Estimates, from a fitted model

Recall that the ML-estimated total thermal conductivity of Eu4Ge3O12 is 13 W/mK.

Recall that the ML-estimated total thermal conductivity of TmP is 5.7 W/mK.